Machine-learning estimates, not calculations

With ML-HSE06, we obtain for W substituting for Al next to an Al_i interstitial in wurtzite AlN (remark: shallow levels aren't counted) a E(0/-1) − E_VBM of 5.12 eV.